ML-r2SCAN+rVV10 with HSE06 band edges predicts that the InN(11-20)/Ba2ZrO4(001) heterojunction has a VBO (InN relative to Ba2ZrO4) of 1.75 eV.
ML-DFT (r2SCAN) predicts that Fe5Co24 [I-43m] has a formation energy of 0.01 eV atom⁻¹.
an ML model of a learned potential predicts that amorphous Si0.77Sr0.23O1.201N0.379 has a mass per unit volume of 3.02 g cm⁻³.
ML-hybrid DFT (HSE06) predicts that a (101)-oriented Ra6ThO8 surface [P2/m] (from the bulk band edges) has an E_vac − E_VBM of 3.79 eV.
ML-DFT (r2SCAN) gives the MnSi/ZnS(110) interface an interfacial energy of 2.21 J/m².
ML-DFT (r2SCAN) gives LaRhSn [Pm] a plasma frequency of 2.13 eV.
ML-r2SCAN+rVV10 predicts that amorphous 29.4La2O3·29.4B2O3·41.3SiO2 (remark: a learned potential made the glass) has a formation energy E_f of -3.19 eV atom⁻¹.
ML-r2SCAN+rVV10 gives a (100)-oriented CsGeI3 surface [Pnma] (from the bulk band edges) an E_vac − E_VBM of 5.50 eV.
ML-DFT (r2SCAN) gives X1-Tb2SiO5 an αV/3 at 300 K of 6.7 ppm/°C.
ML-DFT (r2SCAN) gives the crystalline MoTiC2/amorphous ZrO2 interface (remark: a learned potential made the glass; this method failed a lab check) a Φm,eff of 4.19 eV.
ML-r2SCAN+U+rVV10 and HSE06 predicts that Rb2WF6 [C2/m] has a static dielectric constant of 5.93.
ML-DFT (r2SCAN) gives a (10-11)-oriented TmCd3 surface [P63/mmc] a work function Φ of 3.99 eV.
ML-r2SCAN with HSE06 band edges gives Al on Sn's site in Cu2ZnSnSe4 [I-4] (in the growth that favours it most) (remark: further charges may be stable) a formation energy (EF = Eg/2) of 0.27 eV.
an ML model of a learned potential gives amorphous Si65Al30Ta5 oxide a mass per unit volume of 2.58 g cm⁻³.
ML-DFT (r2SCAN) gives Co2Ni3Rh [C2/m] a plasma frequency of 5.52 eV.
ML-r2SCAN+rVV10 predicts that 1L WSi2N4 contacted by CuZn(110) has a rigid work of separation of 0.36 J/m².
ML-r2SCAN+rVV10 with HSE06 band edges gives the CuInS2(110)/MgSc2S4(100) heterojunction a VBO (CuInS2 relative to MgSc2S4) of 1.34 eV.
ML-DFT (r2SCAN) gives BiRe on amorphous SiO2 (remark: a learned potential made the glass) an unrelaxed work of adhesion of 0.05 J/m².
ML-DFT (r2SCAN) gives the amorphous SiO2/HfO2 interface modified by an oxide layer of 75 at.% La and 25 at.% W on a cation basis (remark: a learned potential made the glass; this method failed a lab check; the HfO2 is largely crystalline) a threshold-voltage change (ΔVTH) of -0.503 V.
ML-DFT (r2SCAN) gives amorphous SiO2/HfO2 with an oxide layer of 75% Ho and 25% Sc (remark: a learned potential made the glass; this method failed a lab check; the HfO2 is largely crystalline) a threshold-voltage change (ΔVTH) of -0.303 V.
ML-DFT (r2SCAN) gives TiSeCrO6 [P-1] a static dielectric constant of 22.0.
ML-DFT (r2SCAN) predicts that MoIr3 on ZnSe(001) has an interfacial energy of 1.86 J/m².
ML-RPBE gives a (210)-oriented CuCdAs surface [F-43m] a RPBE ΔE_ads(*H) of 0.11 eV.
ML-r2SCAN+rVV10 gives Sc2Cr2GeO11 [P21/c] a predicted bandgap of 2.24 eV.
ML-DFT (r2SCAN) gives Ni2Cu3Au2 [P-1] a rigidity modulus of 45.6 GPa.
ML-r2SCAN+rVV10 with HSE06 band edges gives I4/mcm Hf2Si(001) on P42/mnm MgF2(110) (remark: this method failed a lab check) an electron Schottky barrier of 2.19 eV.
ML-r2SCAN with HSE06 band edges gives a Fe-on-Mg substitution in Mg2V2O7 [P21/c] (remark: further charges may be stable) a (-/0) defect level above the top of the valence band of 4.29 eV.
ML-r2SCAN and r2SCAN+rVV10 gives Rb2Re3C3Se12 [P21] a static dielectric constant of 8.6.
ML-HSE06 + SOC gives ZnxCd1−xSe (x = 0.3125)/InxAl1−xAs (x = 0.6875), (001) orientation, at the in-plane lattice constant of AlSb (remark: this method failed a lab check) a VBO (Zn0.3125Cd0.6875Se relative to In0.6875Al0.3125As) of -0.67 eV.
ML-DFT (r2SCAN) predicts that Zr2Co on InGaAs2(110) has an interfacial energy of -0.51 J/m².
ML-r2SCAN+rVV10 with HSE06 band edges gives I4/mcm CuAl2(110) on I-42m Cu2CdSnTe4(001) (remark: this method failed a lab check) an electron Schottky barrier of 0.10 eV.
ML-hybrid DFT (HSE06) gives a (011)-oriented K4Rb8Br4Cl2O3 surface [P1] (from the bulk band edges) an E_vac − E_VBM of 3.15 eV.